Task: estimate the ML-DFT (r2SCAN) result for GeMg$_2$NY in Cmcm (remark: probably metallic, and in good metals electrons carry most of the heat).
Answer: minimum lattice thermal conductivity κ$_{min}$ 1.14 W m-1 K-1